Predictions of a model fitted to DFT for materials that may not exist.

[ML-r2SCAN meta-GGA] hexagonal SmNiMn2N (P6_3/mmc): plasma frequency = 2.27 eV
[ML-r2SCAN meta-GGA] cubic chromium (Im-3m), dilute-limit Au incorporation: heat of solution from its element = 1.01 eV
[ML-r2SCAN+rVV10 and HSE06] orthorhombic Ba2PoF8 (Imm2): electronic permittivity = 2.62
[ML-r2SCAN+rVV10 with HSE06 band edges] CaWO4(001) (I4_1/a) on Si3N4(10-10) (P31c): valence offset (film less substrate) = -2.81 eV
[ML-r2SCAN with HSE06's shift] amorphous aluminum silicon oxynitride (Al0.54Si0.46O1.368N0.241) (remark: a learned potential made the glass; this method failed a lab check): predicted Tauc gap = 5.70 eV
[ML-r2SCAN+rVV10 with HSE06 band edges] RuAs2(101) (Pnnm) on Bi2Te3(0001) (R-3m): valence offset (film less substrate) = 0.43 eV
[ML-r2SCAN meta-GGA] tetragonal ScK2N5O7 (I-4), (121) face: ionization energy = 5.61 eV
[ML-r2SCAN, quasi-harmonic to first order] hexagonal Pt4Ni6La (P6/mmm): mean linear thermal expansion at 300 K by r2SCAN = 10.4 10⁻⁶/K
[ML-r2SCAN+rVV10 with HSE06 band edges] TiN(100) (Fm-3m) on top of SrTiO3(100) (Pm-3m), lattice match 4 (remark: this method failed a lab check): electron barrier = 0.10 eV
[ML-r2SCAN with HSE06's shift] amorphous Ti69Fe31 oxide (remark: a learned potential made the glass; this method failed a lab check): predicted Tauc gap = 3.90 eV
[an ML model of the study of adsorption in HSE06+D4 (starting from r2SCAN+rVV10's structures)] orthorhombic Rh3CoV2 (Cmmm), (111) face: adsorption energy of O by HSE06+D4 = -1.79 eV
[an ML model of a dielectric-dependent hybrid + SOC] PbZr0.25Hf0.75O3/Sr0.5Ca0.5Zr0.5Hf0.5O3 heterojunction on a (001) SrHfO3 substrate (remark: this method failed a lab check): electron barrier from the first layer into the second = 1.57 eV
[ML-r2SCAN meta-GGA] rhombohedral LaSrSiGaS6 (R3), (10-17) face: surface energy = 0.42 J/m²
[ML-HSE06 hybrid DFT] hexagonal CuLaO2 (P6_3/mmc), (10-10) face, from the bulk band edges: ionization energy = 5.51 eV
[ML-r2SCAN meta-GGA] cubic CdTm3N (Pm-3m), neutral missing N atom, N-rich: formation energy = 4.87 eV
[ML-r2SCAN meta-GGA] a-SiO2/a-HfO2 (oxide layer: 75% Sn + 25% Pb) (remark: a learned potential made the glass; this method failed a lab check; the HfO2 is largely crystalline): threshold shift = -0.276 V